Every entry in this file is a machine-learned estimate of what the listed functional would return, not a calculated or measured result. Some random noise has been added.

For a system consisting of the CuZn(110)-on-WSi₂(001) interface carrying Cr at a coverage of 2/3 ML (remark: this method has passed no lab check, and failed one on pairs that react), the estimated r²SCAN+rVV10 impurity-modified work of separation is about 3.8 J m⁻².
The work of separation that estimated DFT-r2SCAN assigns to TiN(001) in contact with NaCl(001) across an interface containing O at a dose of 1.3e15 cm^-2 (remark: not checked against measurements) is 0.01 J m⁻².
If you need the relaxed film-substrate work of separation for Ni(001)/bixbyite-structured In₂O₃(110) with Cr at a dose of 1.2e15 cm^-2 between film and substrate (remark: this method failed a lab check: a work of adhesion's change between two substrates), estimated r²SCAN+rVV10 gives 3.61 J m⁻².
Density functional theory with estimated r²SCAN+rVV10 puts the relaxed work of separation (cost per unit area of detaching the film, with the impurity on the more favourable face) for an overlayer of Ir(001) on IrO₂(101) with Cl impurities at 2.7e14 cm⁻² at the buried interface (remark: this method has passed no lab check, and failed one on pairs that react) at about 1.59 J m⁻².
For a layer of W(110) on a substrate of Ti-terminated Ti₅Si₃(0001) with 0.40 ML of C sandwiched between them (remark: not checked against measurements), the estimated DFT-r2SCAN film-substrate work of separation (including relaxation, with the impurity remaining on the surface where it is more stable) is 3.8 J m⁻².
Our estimated DFT-r2SCAN estimate of the work of separation (relaxed separated slabs minus the joined interface, per unit area, with the impurity on its preferred side) for the interface between Sn(100) and MoO₂(1̄01) containing 9.2 atoms of H per square nanometre (remark: not checked against measurements) is 0.05 J m⁻².
Note on MoO₂(100) covered first with 13.4 atoms/nm² of F and then with Cu(111) (remark: not checked against measurements): work of separation after relaxation with estimated DFT-r2SCAN is 0.9 J m⁻².
Within the estimated DFT-r2SCAN approximation, the relaxed work of separation (impurity left on the energetically preferred surface) for an overlayer of W(110) on TiC(001) with 7.1e14 atoms/cm² of C at the buried interface (remark: not checked against measurements) takes the value 3.2 J m⁻².
[estimated DFT-r2SCAN] The relaxed separation work (lower of the values for leaving the impurity on the film or on the substrate) for an overlayer of W(110) on Ti-terminated Ti₅Si₃(0001) with H at 0.20 monolayer coverage at the buried interface (remark: not checked against measurements) is 3.0 J m⁻².
For Sn(100) on YF₃(010) with Cl at 12.7 atoms per nm² where the two meet (remark: this method failed a lab check: a work of adhesion's change between two substrates), the separation energy per unit area (after relaxation, impurity kept on the side that minimizes the energy) at the estimated r²SCAN+rVV10 level of theory is 0.4 J m⁻².
If estimated DFT-r2SCAN is used for the CuZn(110)/Zr-terminated Zr₂SnC(0001) interface after the addition of F at 0.81 monolayer coverage (remark: not checked against measurements), the resulting relaxed work of separation (impurity left on the energetically preferred surface) is 0.01 J m⁻².
[estimated r²SCAN+rVV10] The relaxed interfacial work of separation for Ta(110) in contact with Ti-terminated Ti₂AlN(0001) across an interface containing 7.8 H atoms per square nanometre (remark: this method has passed no lab check, and failed one on pairs that react) is about 4.0 J m⁻².
Q: What is the estimated DFT-r2SCAN work of adhesion (energy per area to part the interface into relaxed surfaces, leaving the impurity where the energy is lower) for the W(110)/polar orthorhombic hafnia-structured ZrO₂(110) interface after the addition of C at a dose of 5.4e14 cm^-2 (remark: not checked against measurements)? A: 1.0 J m⁻².
Estimated r²SCAN+rVV10 predicts the work of separation (relaxed separated slabs minus the joined interface, per unit area, with the impurity on its preferred side) for the NiAl(110)/SrO-terminated SrTiO₃(001) junction incorporating 7.7 atoms of O per square nanometre (remark: this method failed a lab check: a work of adhesion's change between two substrates) to be about 1.7 J m⁻².
